Surrogate-model predictions

ML-estimated r2SCAN+rVV10 gives Tm(0001)/RuAl2(001) (remark: this method failed a lab check: work of separation) a work of separation (WoS) of 3.33 J m⁻².
ML-estimated r2SCAN+rVV10 predicts that CaSc2O4(001)/HgI2(001) has a work of separation (WoS) of 0.38 J m⁻².
ML-estimated r2SCAN+rVV10 gives YZn(100)/Ni2Si(100) a work of separation (WoS) of 4.01 J m⁻².
ML-estimated r2SCAN+rVV10 gives the Al(001)/Y2SiO5(001) interface (remark: this method failed a lab check: a work of adhesion's change between two substrates) an interfacial cleavage energy of 0.91 J m⁻².
ML-estimated r2SCAN+rVV10 predicts that Sb2Te(0001)/Cu3Ge(100) has a work of separation (WoS) of 1.02 J m⁻².
ML-estimated r2SCAN+rVV10 gives Fm-3m Pb(100) on Pnma CaSnO3(010) (remark: this method failed a lab check: work of separation) a work of separation (WoS) of 0.89 J m⁻².
ML-estimated r2SCAN+rVV10 gives Mg2Sn(110)/Ba3MgNb2O9(11-20) a work of separation (WoS) of 0.97 J m⁻².
ML-estimated r2SCAN+rVV10 predicts that LaCuO3(11-20)/HfMo2(110) has a work of separation (WoS) of 6.46 J m⁻².
ML-estimated r2SCAN+rVV10 predicts that SrHg(110)/CaZrO3(100) (remark: this method failed a lab check: work of separation) has a work of separation (WoS) of 1.22 J m⁻².
ML-estimated r2SCAN+rVV10 gives Cu3Ge(001)/BaCu2S2(100) (remark: this method failed a lab check: work of separation) a work of separation (WoS) of 1.8 J m⁻².
ML-estimated r2SCAN+rVV10 predicts that Fd-3m HfW2(100) on P4/mbm Nb3Si2(100) has a work of separation (WoS) of 4.85 J m⁻².
ML-estimated r2SCAN+rVV10 gives YGe(111)/PdHg(110) a work of separation (WoS) of 1.94 J m⁻².
ML-estimated r2SCAN+rVV10 predicts that Fe3Al2Si4(021)/V6Si5(110) has a work of separation (WoS) of 3.56 J m⁻².
ML-estimated r2SCAN+rVV10 gives Na(110)/Pd3S(001) a work of separation (WoS) of 1.71 J m⁻².
ML-estimated r2SCAN+rVV10 predicts that hexagonal MoTe2(0001)/cubic C(110) has a work of separation (WoS) of 0.45 J m⁻².
ML-estimated r2SCAN+rVV10 predicts that the Cu(111)/La2SiO5(−101) interface (remark: this method failed a lab check: a work of adhesion's change between two substrates) has an interfacial cleavage energy of 0.88 J m⁻².